Machine-learning estimates, not calculations

ML-estimated DFT-HSE06 run on aluminum nitride, complex of a chlorine substitutional on nitrogen and a scandium substitutional on aluminum (remark: shallow levels aren't counted) finished: donor level (+/0) below Ec = 0.82 eV
surrogate DFT-HSE06 run on cubic diamond (carbon), complex of substitutional bismuth and substitutional sodium (remark: shallow levels aren't counted) finished: double donor level (2+/+) below Ec = 5.13 eV
ML-predicted DFT-HSE06 run on alpha-alumina, complex of an iron substitutional on aluminum and a nitrogen substitutional on oxygen (remark: shallow levels aren't counted) finished: transition level (4+/3+) below Ec = 7.79 eV